To the reader: each result here is what a machine-learned model estimates the named functional would give, not a calculation or measurement. Some random noise has been added.

With ML-predicted HSE06, the defect-pair binding energy (all species neutral, positive for attraction) for the Y_Ge substitutional defect adjacent to a single Cl interstitial in germanium is about 2.44 eV.
As for one Li atom in place of a host Si atom and In at a site normally held by Ge on neighbouring sites in SiGe (F-43m), the binding energy (energy released when two neutral defects form a neutral pair) with ML-predicted HSE06 comes out at 1.46 eV.
Applied to the nearest-neighbour configuration of C at an interstitial site and Ca occupying one Ge site in germanium, ML-predicted HSE06 gives the pair stabilization energy (energy saved by combining two neutral defects into a neutral complex) as 2.19 eV.
When the nearest-neighbour configuration of In occupying one Ge site and a single Mn atom replacing Si in SiGe, ordered as zinc blende (the real alloy is random) is treated with ML-predicted HSE06, the pair binding strength (energy by which the neutral pair lies below its separate neutral constituents) is 0.4 eV.
The short answer is that the ML-predicted HSE06 overall cluster binding energy (all species neutral, positive when more stable than the fully separated parts) for a vacancy decorated with one Al and two P on adjacent substitutional sites in Ge (Fd-3m) is 3.19 eV.
The predicted interstitial binding energy (relative to the existing neutral cluster and a distant neutral interstitial, positive if bound) for a single Bi3V defect in Si (Fd-3m) with an extra H atom between lattice sites attached, using ML-predicted HSE06, is 2.5 eV.
The table lists the ML-predicted HSE06 defect-pair binding energy for germanium containing an interstitial Co atom and an interstitial Na atom as nearest neighbours (remark: all defects neutral) as 1.20 eV.
For S on the Ge sublattice and the Mn_Ge substitutional defect side by side in SiGe, we find the ML-predicted HSE06 neutral-pair binding energy to be about 1.8 eV.
ML-predicted HSE06 predicts the trapping energy (energy released when the neutral cluster binds one more neutral interstitial) for the complex formed when a single S interstitial joins a vacancy decorated with one Sb on adjacent substitutional sites in germanium to be 2.66 eV.
With exchange and correlation described by ML-predicted HSE06, the interstitial binding energy (relative to the existing neutral cluster and a distant neutral interstitial, positive if bound) for the defect in silicon made by adding an interstitial Li atom to a vacant site bordered by two Mg in substitutional positions is 1.1 eV.
